Within ML-r2SCAN+rVV10 with HSE06 band edges, a film of cubic ZrRu (100) on hexagonal AlN (11-20) (remark: this method failed a lab check) is found to have a φ_Bn of 2.79 eV.

Within ML-r2SCAN, quasi-harmonic to first order, Mn3Cr3GaCu (space group No. 206) is found to have a mean linear thermal expansion coefficient at 300 K from r2SCAN of 15.7 ×10⁻⁶ K⁻¹.

A neutral tantalum monovacancy in CuTa2O6 (space group No. 2) (tantalum-rich environment) was studied in ML-r2SCAN meta-GGA, where its formation enthalpy equals 14.56 eV.

Within ML-r2SCAN with HSE06 band edges, fluorine at the tellurium position in CoGeTe (space group No. 61) (remark: further charges may be stable) is found to have a charge-state transition level (+1/0) referenced to the VBM of 0.39 eV.

Within ML-DD-r2SCANH, ScAlCTe (space group Pna21) is found to have a predicted band gap E_g of 1.85 eV.

Sb on Ge's site in MgGeAs2 (space group I-42d) (in the growth that favours it most) was studied in ML-r2SCAN with HSE06 band edges (remark: further charges may be stable), where its defect formation enthalpy with the Fermi energy at midgap equals 0.82 eV.

LaTiF6 (space group P21) was studied in ML-r2SCAN meta-GGA, where its G-modulus equals 22.4 GPa.

the amorphous SiO2–TcV interface was studied in ML-r2SCAN meta-GGA (remark: a learned potential made the glass; this method failed a lab check), where its EWF equals 4.07 eV.